Estimated by a model fitted to DFT

4H-SiC (space group P63mc), Al on C's site next to Pd on C's site | surrogate HSE06 | binding energy Eb (> 0 is attractive) for Fermi energy at mid-gap 0.91 eV
zinc-blende GaAs (space group F-43m, no. 216), (W_Ga–Y_Ga) defect complex | surrogate HSE06 | binding energy Eb (> 0 is attractive) for neutral pair from neutral constituents 0.13 eV
zinc-blende InP (space group F-43m, no. 216), (S_P–Cr_i) defect complex | ML-predicted HSE06 | binding energy Eb (> 0 is attractive) for neutral pair from neutral constituents 0.13 eV
rutile TiO2 (space group P42/mnm), Cl on O's site next to F on O's site | ML-HSE06 | binding energy Eb (> 0 is attractive) for Cl_O^+1 + F_O^+1 -> (Cl_O-F_O)^+2 0.05 eV
rutile SnO2, (La_Sn–N_O) defect complex | ML-estimated HSE06 | binding energy Eb (> 0 is attractive) for La_Sn^0 + N_O^+4 -> (La_Sn-N_O)^+4 2.56 eV
monoclinic HfO2 (space group P2_1/c, no. 14), (B_Hf–Be_i) defect complex | ML-HSE06 | binding energy Eb (> 0 is attractive) for B_Hf^-2 + Be_i^0 -> (B_Hf-Be_i)^-2 2.11 eV
zinc-blende ZnTe, (Al_Zn–Zn_Te) defect complex | estimated HSE06 | binding energy Eb (> 0 is attractive) for Fermi energy at the conduction band edge 0.28 eV
α-quartz GeO2 (space group P3121), Se on O's site next to W on Ge's site | estimated HSE06 | binding energy Eb (> 0 is attractive) for Fermi energy at the conduction band edge 0.58 eV